Rough figures, taken from calculations and perturbed at random.

The valence offset (film less substrate) that approximate r²SCAN+rVV10 with HSE06 band edges assigns to AlAs (110) deposited on BaGeF6 (11-20) is 5.98 eV.
The short answer is that the approximate r²SCAN+rVV10 with HSE06 band edges electron barrier from the lower sheet into the upper for a vertical BN/Cu2WS4 heterostructure of monolayers is about 2.63 eV.
Approximate HSE06 | Bi on Si's site next to interstitial F in diamond cubic Si (Fd-3m) | binding energy (positive if they attract) (between neutral defects) | about 1.71 eV
As for Li on Al's site next to Mg on Al's site in wurtzite AlN (P63mc), the binding energy (positive if they attract) (Fermi level at the conduction band's bottom) with approximate HSE06 comes out at -1.68 eV.
According to approximate r2SCAN, the vacancy formation energy for vacancy-mediated vanadium diffusion on the Rh sublattice in fcc Rh (Fm-3m) equals about 1.90 eV.
The predicted electron barrier from the first layer into the second for the HgMgTe (6.25% Hg)/InAlSb (81.25% In) heterojunction, pseudomorphic on CdS0.1875Te0.8125(110) (remark: this method failed a lab check: barrier for electrons), using approximate HSE06+SOC, is about -0.95 eV.
Applied to the GaAsSb (81.25% Sb)/AlSb heterojunction, pseudomorphic on InAs(001), approximate HSE06+SOC gives the electron barrier from the first layer into the second as about 0.31 eV.
With exchange and correlation described by approximate HSE06+SOC, the electron barrier from the first layer into the second for the InAlAs (56.25% In)/InAsP (6.25% P) heterojunction, pseudomorphic on InAs(001) is -0.64 eV.
Here the unrelaxed work of separation for ML antimonene on a NiAl (110) electrode is given by approximate r²SCAN+rVV10 as about 0.9 J/m².
The approximate HSE06 prediction for the migration barrier (in all three dimensions) of migration of the Sb(Si)–V(Si) pair in diamond-cubic Si (Fd-3m, singly negative) is about 0.96 eV.
For the transition level above valence band (+1/0) for the Ge(Al)-Ca(Al) associate in w-AlN, the approximate PBE0 value is about 1.16 eV.
